Surrogate-model predictions

{"compound": "alpha-Al2O3", "space_group": "R-3c", "system": "Si on Al's site next to Si on Al's site", "method": "ML-HSE06", "binding energy (positive if they attract) (Si_Al(+1) + Si_Al(+1) → Si_Al–Si_Al(+2)) [eV]": -0.4}
{"compound": "monoclinic HfO2", "space_group": "P21/c", "system": "In on Hf's site next to interstitial vanadium (V, which isn't a vacancy)", "method": "ML-predicted HSE06", "binding energy (positive if they attract) (between neutral defects) [eV]": 3.99}
{"compound": "diamond cubic Si", "system": "complex of an Ag substitutional and O in an interstitial position", "method": "ML-estimated HSE06", "binding energy (positive if they attract) (between neutral defects) [eV]": 0.5}
{"compound": "monoclinic ZrO2", "system": "complex of an Al-on-Zr substitution and a Zn-on-Zr substitution", "method": "surrogate HSE06", "binding energy (positive if they attract) (Al_Zr(-1) + Zn_Zr(-2) → Al_Zr–Zn_Zr(-3)) [eV]": -0.03}